Estimated by a model fitted to DFT

Substitutional Li on the Hf site adjacent to O at an interstitial site in ferroelectric orthorhombic HfO2 was studied in ML-predicted HSE06 (remark: shallow levels aren't counted), where its location of ε(-1/-3) above the valence band edge equals 2.03 eV. Substitutional Mg on the Ga sublattice next to a Si_N substitution in hexagonal GaN was studied in estimated HSE06 (remark: shallow levels aren't counted), where its charge transition level (+6/+5) below the conduction band minimum equals 3.04 eV.